compound, symmetry, functional, result
K2Li15Tl3S10, Pnn2, ML-r²SCAN, electronic permittivity 4.66
Zn2TeS, Cmce, ML-r2SCAN and r2SCAN+rVV10, electronic permittivity 6.84
Mg2OSe, I-42d, ML-HSE, electronic permittivity 3.87
Pb4Zn(SO4)2(OH)6, P-1, ML-HSE, electronic permittivity 3.38
CsNaCrO4, P31c, ML-HSE, electronic permittivity 2.60
GaRhO3, P63/mmc, ML-r²SCAN, electronic permittivity by r2SCAN 6.21
Sr2Mn2OSe2F2, I4/mmm, ML-r2SCAN and HSE06, electronic permittivity 4.52
TlCrSnAu2S5, Cc, ML-r2SCAN and PBEsol+U, electronic permittivity 10.1